These calculated values have been blurred a little, so none is exact

compound; symmetry; case; theory; remark; result
2H-MoS2; #194; substitutional Cl impurity at the S site adjacent to a substitutional O impurity at the S site; approximate HSE06; -; Eb for neutral pair from neutral constituents (> 0 is attractive) -0.44 eV
C; #227; substitutional As dopant adjacent to a substitutional N dopant; approximate HSE06; -; Eb for (As_{C}-N_{C})^{+2} formed from As_{C}^{+1} + N_{C}^{+1} (> 0 is attractive) -0.68 eV
low quartz (SiO2); -; substitutional Mg impurity at the Si site adjacent to a substitutional N impurity at the O site; approximate HSE06; "Mg_Si–N_O can rearrange into a lower defect; the host may rearrange around Mg_Si(+1); a lower state of Mg_Si(+1) may be missing"; Eb for (Mg_{Si}-N_{O})^{+2} formed from Mg_{Si}^{+1} + N_{O}^{+1} (> 0 is attractive) 4.36 eV
monoclinic HfO2; -; substitutional C impurity at the O site adjacent to a substitutional La impurity at the Hf site; approximate HSE06; -; Eb for (C_{O}-La_{Hf})^{+3} formed from C_{O}^{+4} + La_{Hf}^{-1} (> 0 is attractive) 1.79 eV
fluorite CaF2; -; substitutional La impurity at the Ca site adjacent to a Ca-site vacancy; approximate HSE06; the host may rearrange around v_Ca(0); Eb for neutral pair from neutral constituents (> 0 is attractive) 7.67 eV
bixbyite In2O3; #206; substitutional Ti impurity at the In site adjacent to an In-site vacancy; approximate HSE06; -; Eb for (Ti_{In}-V_{In})^{-2} formed from Ti_{In}^{+1} + V_{In}^{-3} (> 0 is attractive) 1.12 eV
zircon-type HfSiO4; -; substitutional N impurity at the O site adjacent to antisite Si on the Hf sublattice; approximate HSE06; "N_O–Si_Hf(+5) may not be converged; N_O(+5) may not be converged; the host may rearrange around N_O(+5)"; Eb for (N_{O}-Si_{Hf})^{+5} formed from N_{O}^{+5} + Si_{Hf}^{0} (> 0 is attractive) 2.93 eV
cubic Sc2O3; #206; substitutional N impurity at the O site adjacent to a substitutional Zr impurity at the Sc site; approximate HSE06; -; Eb for (N_{O}-Zr_{Sc})^{+3} formed from N_{O}^{+2} + Zr_{Sc}^{+1} (> 0 is attractive) -0.55 eV